Output of a DFT surrogate (not simulated directly)

ML-r2SCAN+rVV10 with HSE06 band edges run on FeF2 (110) (P42/mnm) deposited on Li2Te (110) (Fm-3m) finished: valence band discontinuity ΔEv (positive if higher in FeF2) = -0.60 eV
ML-r2SCAN+rVV10 with HSE06 band edges run on CdP2 (010) (Pna21) deposited on GaSb (110) (F-43m) finished: valence band discontinuity ΔEv (positive if higher in CdP2) = -0.75 eV
ML-r2SCAN+rVV10 with HSE06 band edges run on Bi2O2Te (103) (I4/mmm) deposited on InSe (0001) (P63/mmc) finished: valence band discontinuity ΔEv (positive if higher in Bi2O2Te) = 1.03 eV
ML-r2SCAN+rVV10 with HSE06 band edges run on LiH (100) (Fm-3m) deposited on BaSnO3 (100) (Pm-3m), coincidence cell 4 finished: valence band discontinuity ΔEv (positive if higher in LiH) = 1.46 eV
ML-r2SCAN+rVV10 with HSE06 band edges run on ZnS (110) (F-43m) deposited on FeP2 (101) (Pnnm), coincidence cell 2 finished: valence band discontinuity ΔEv (positive if higher in ZnS) = -1.04 eV
ML-r2SCAN+rVV10 with HSE06 band edges run on VFeSb (110) (F-43m) deposited on HfO2 (110) (Pca21) finished: valence band discontinuity ΔEv (positive if higher in VFeSb) = 3.46 eV
ML-r2SCAN+rVV10 with HSE06 band edges run on RuIn3 (101) (P42/mnm) deposited on Bi2Se3O10 (11-1) (C2/c) finished: valence band discontinuity ΔEv (positive if higher in RuIn3) = 3.34 eV
ML-r2SCAN+rVV10 with HSE06 band edges run on Mg2GeO4 (110) (Fd-3m) deposited on TbN (100) (Fm-3m) (remark: 4f levels left out) finished: valence band discontinuity ΔEv (positive if higher in Mg2GeO4) = -3.52 eV
ML-r2SCAN+rVV10 with HSE06 band edges run on BaTiO3 (100) (P4mm) deposited on SnO2 (100) (P42/mnm), coincidence cell 3 finished: valence band discontinuity ΔEv (positive if higher in BaTiO3) = 0.87 eV
ML-r2SCAN+rVV10 with HSE06 band edges run on CsBr (110) (Pm-3m) deposited on BaSnO3 (110) (Pm-3m) finished: valence band discontinuity ΔEv (positive if higher in CsBr) = 0.12 eV
ML-r2SCAN+rVV10 with HSE06 band edges run on SrP (10-10) (P-62m) deposited on SnO2 (100) (P42/mnm) finished: valence band discontinuity ΔEv (positive if higher in SrP) = 3.13 eV
ML-r2SCAN+rVV10 with HSE06 band edges run on Mg2V2O7 (001) (P-1) deposited on ZnGa2S4 (100) (I-4) finished: valence band discontinuity ΔEv (positive if higher in Mg2V2O7) = -1.07 eV
ML-r2SCAN+rVV10 with HSE06 band edges run on R-3m Sr2NI(10-11) on Pmn21 Cu2ZnSiS4(110) finished: valence band discontinuity ΔEv (positive if higher in Sr2NI) = 0.65 eV
ML-r2SCAN+rVV10 with HSE06 band edges run on MoS2 (0001) (P63/mmc) deposited on MgSiAs2 (001) (I-42d) finished: valence band discontinuity ΔEv (positive if higher in MoS2) = -0.03 eV
ML-r2SCAN+rVV10 with HSE06 band edges run on CdSnAs2 (110) (I-42d) deposited on CaO (100) (Fm-3m) finished: valence band discontinuity ΔEv (positive if higher in CdSnAs2) = 1.79 eV
ML-r2SCAN+rVV10 with HSE06 band edges run on K3P (0001) (P63/mmc) deposited on CaGa4O7 (110) (C2/c) finished: valence band discontinuity ΔEv (positive if higher in K3P) = 3.43 eV
ML-r2SCAN+rVV10 with HSE06 band edges run on Sr3V2O8 (01-12) (R-3m) deposited on GaSb (110) (F-43m) finished: valence band discontinuity ΔEv (positive if higher in Sr3V2O8) = -4.08 eV
ML-r2SCAN+rVV10 with HSE06 band edges run on RbErS2 (0001) (R-3m) deposited on TlSbTe2 (10-14) (R-3m) (remark: 4f levels left out) finished: valence band discontinuity ΔEv (positive if higher in RbErS2) = 0.14 eV
ML-r2SCAN+rVV10 with HSE06 band edges run on Ca2Ta2O7 (100) (Fd-3m) deposited on Sr3Ti2O7 (001) (I4/mmm) finished: valence band discontinuity ΔEv (positive if higher in Ca2Ta2O7) = 0.64 eV
ML-r2SCAN+rVV10 with HSE06 band edges run on RuSe2 (100) (Pa-3) deposited on Ar (100) (Fm-3m) finished: valence band discontinuity ΔEv (positive if higher in RuSe2) = 5.47 eV
ML-r2SCAN+rVV10 with HSE06 band edges run on ZnS (110) (F-43m) deposited on AgGaSe2 (101) (I-42d) finished: valence band discontinuity ΔEv (positive if higher in ZnS) = -0.79 eV
ML-r2SCAN+rVV10 with HSE06 band edges run on Pm-3m KTaO3(110) on F-43m AlAs(100) finished: valence band discontinuity ΔEv (positive if higher in KTaO3) = -3.32 eV
ML-r2SCAN+rVV10 with HSE06 band edges run on CdS (110) (F-43m) deposited on BaAl2O4 (0001) (P6322) finished: valence band discontinuity ΔEv (positive if higher in CdS) = 1.55 eV
ML-r2SCAN+rVV10 with HSE06 band edges run on Ag3PS4 (010) (Pmn21) deposited on BaTiO3 (100) (P4mm) finished: valence band discontinuity ΔEv (positive if higher in Ag3PS4) = 1.29 eV